Estimates, from a fitted model

For each compound: ML-estimated lattice constant c [Å]; ML-estimated hardness [GPa]; ML-estimated polycrystalline shear modulus [GPa]; ML-estimated enthalpy of formation [eV/atom]; ML-estimated volume per atom [Å³ per atom]
PrFeS2O [P4/nmm], 14.13, 3.77, 38.6, -1.93, 17.89
GdFe0.15Mn0.85O3 [R-3c], 13.43, 10.6, 68, -2.94, 11.64
B2Hg3O12Ti3 [P-62m], 5.23, 6.6, 47.2, -2.28, 11.74
As7La2Os12 [P-6], 4.219, 8.8, 93, -0.21, 16.12
PrFe0.7AsRu0.3O [P4/nmm], 9.72, 5.5, 51, -1.93, 17.28
HgNaP [P4/nmm], 7.67, 1.67, 18.8, -0.31, 22.2
AsCoF5 [P4/mmm], 8.86, 1.87, 18.2, -2.16, 13.97
TbTaSi [P4/nmm], 9.75, 6.6, 57, -0.65, 20.2
TlCuSeS [I-42d], 11.73, 1.45, 19.9, -0.25, 23.3
YZn10Zr2 [P42/nnm], 6.91, 4.91, 57, -0.38, 16.93
RbLaTe4 [P4/nbm], 9.54, 1.42, 15.4, -1.14, 37.2
CsNbS2 [P63/mmc], 15.62, 3.64, 41.0, -1.36, 22.5
Ba0.3Sr0.7MnO3 [P63/mmc], 9.25, 7.1, 67, -2.58, 12.21
MnP2Tm [P4/nmm], 9.16, 4.88, 56, -1.08, 17.23
In17Y2 [R-3m], 8.41, 1.12, 14.7, -0.25, 25.0
Sn2CS [P63/mmc], 11.10, 2.71, 25.2, -0.03, 20.3
K4Pd3Cl10 [I-42d], 5.63, 0.89, 7.5, -1.47, 27.2
YLa2Co2C [P6/mmm], 8.27, 4.01, 24.7, -0.28, 21.9
K3P2Sm [P-3m1], 11.39, 1.53, 12.6, -0.81, 31.9
As4Cl13Tl [I-4], 12.32, 0.450, 5.7, -0.82, 28.5
CeMg7Mn2 [I4/mmm], 7.57, 2.35, 29.2, -0.04, 21.8
TeBi0.85CuPb0.15O [P4/nmm], 10.38, 1.68, 20.6, -0.64, 19.88
K2PtCl4I2 [I4/mmm], 9.84, 0.76, 7.6, -1.21, 30.3
Bi0.96Sr0.04FeO3 [R3c], 12.73, 5.1, 43.4, -1.53, 12.55